Al$_{0.125}$Ga$_{0.875}$Sb–In$_{0.25}$Al$_{0.75}$As$_{0.75}$Sb$_{0.25}$ heterointerface (substrate: InAs$_{0.75}$Sb$_{0.25}$(001)); ML-HSE06 + spin-orbit coupling (remark: this method failed a lab check); hole barrier from the first layer into the second: 0.5 eV
SnSr$_2$Ag$_9$ (R$\bar{3}$m, no. 166); ML-r2SCAN meta-GGA; plasma frequency: 4.0 eV
InGa$_5$As$_3$P$_3$ (P2$_1$, no. 4); ML-r2SCANh; electronic permittivity: 10
PdGa$_2$ (C2/m, no. 12), (041) surface; ML-r2SCAN meta-GGA; work function: 4.4 eV
Li$_4$PaTiBi$_2$O$_{12}$ (R$\bar{3}$, no. 148); ML-r2SCAN meta-GGA; mean lattice thermal conductivity with one isotope of each element at 300 K by the Boltzmann equation in r2SCAN: 4 W/(m K)
Ir(001)/wurtzite-type GaN(11$\bar{2}$0) interface; ML-r2SCAN+rVV10 (remark: this method failed a lab check); work of separation: 2.9 J/m²
Al$_{0.61}$W$_{0.33}$Ta$_{0.06}$O$_x$ glass; ML-r2SCAN meta-GGA (remark: a learned potential made the glass); static dielectric constant: 9
Rh$_3$Bi$_{14}$ (Fddd, no. 70), (103) surface; ML-RPBE; adsorption energy of H by RPBE: 0.1 eV
MoS$_2$ monolayer in contact with NiAl(110); ML-r2SCAN+rVV10; unrelaxed work of separation: 0.8 J/m²
calcium scandate (CaSc$_2$O$_4$) (Fd$\bar{3}$m, no. 227), vacancy on the O sublattice; an ML model of the study of a defect (r2SCAN, against HSE06's band edges) (remark: further charges may be stable); defect's formation energy in mid-gap, under the growth that favours it: -0.8 eV
Al$_{0.125}$Ga$_{0.875}$Sb–Al$_{0.75}$Ga$_{0.25}$As heterointerface (substrate: Ge(110)); ML-HSE06 + spin-orbit coupling (remark: this method failed a lab check); electron barrier from the first layer into the second: 0.3 eV
MgZn$_3$Cl$_8$ (P4/mbm, no. 127); ML-r2SCAN meta-GGA; estimated band gap: 4.5 eV
Sr$_4$CaMg$_9$Ta$_2$O$_{18}$ (P$\bar{1}$, no. 2), (10$\bar{1}$) surface; ML-r2SCAN meta-GGA; surface energy: 0.9 J/m²
CaSrYTaO6 (P42/n); ML-DD-RSH-CAM with spin-orbit coupling; estimated band gap: 7.0 eV
zirconium (Zr) (P6$_3$/mmc, no. 194), dilute Sc solute; ML-r2SCAN meta-GGA; heat of solution from its element: 0.0 eV
SrGdAl$_3$O$_7$ (Cmm2, no. 35); ML-GGA-PBEsol; estimated band gap: 4.0 eV
CeMgTi$_3$N$_6$ (P2$_1$/m, no. 11); ML-r2SCAN, quasi-harmonic to first order; mean linear thermal expansion at 300 K by r2SCAN: 10 10⁻⁶/K
In$_{0.125}$Ga$_{0.875}$As$_{0.8125}$Sb$_{0.1875}$–AlSb heterointerface (substrate: GaSb(110)); ML-HSE06 + spin-orbit coupling (remark: this method failed a lab check); electron barrier from the first layer into the second: 1.3 eV
Cu$_3$Au(111)/wurtzite-type BeO(11$\bar{2}$0) interface; ML-r2SCAN+rVV10 with HSE06 band edges; electron barrier: 5.3 eV
C$_{20}$H$_{13}$BrO$_2$S (P$\bar{1}$, no. 2); ML-HSE06 hybrid DFT; electronic permittivity: 3.2
V$_{10}$Bi$_7$As$_2$O$_{38}$ (P2$_1$, no. 4); ML-r2SCAN+U; mean electron mass: 7 electron masses
F-43m ZnSe(110) on F-43m ScNiSb(110); ML-r2SCAN+rVV10 with HSE06 band edges; valence offset (film less substrate): -1.7 eV
metallic rhodium (Rh), dilute Al solute; ML-r2SCAN meta-GGA; heat of solution from its element: -2.0 eV
InAs$_{0.0625}$P$_{0.9375}$–In$_{0.375}$Ga$_{0.625}$As$_{0.375}$P$_{0.625}$ heterointerface (substrate: InP(110)); ML-HSE06 + spin-orbit coupling (remark: this method failed a lab check); electron barrier from the first layer into the second: -0.1 eV